This document contains no calculations or measurements, only machine-learned estimates of what each named method would give. Some random noise has been added.

At the surrogate r2SCAN level, the interfacial dopant segregation energy for an extra Ta atom between lattice sites where Y5Ge3 meets Ge(111) (remark: an idealized interface) is -3.21 eV.
With surrogate HSE06, the binding energy (cost of moving the two defects far apart, all species neutral) for a pair of adjacent defects in WSe2 (P63/mmc) comprising Ag at an interstitial site and a single Te atom replacing Se is -0.2 eV.
The defect-pair binding energy (all species neutral, positive for attraction) for the first-neighbour pair formed by vanadium substituting for Si and a vacancy in silicon, according to surrogate HSE06, is about 2.66 eV.
For the energy of segregation (dopant at the optimal interface site minus dopant in the semiconductor) of Mo3Si (A15) on Ge(111) with Se occupying one Ge site at the interface (remark: an idealized interface), surrogate r2SCAN yields -2.6 eV.
Note that the surrogate r2SCAN relaxed interfacial work of separation for a film of Al(111) on LiF(001) (rock salt structure) with C at a coverage of 0.58 ML at the interface (remark: not checked against measurements) is 0.5 J/m2.
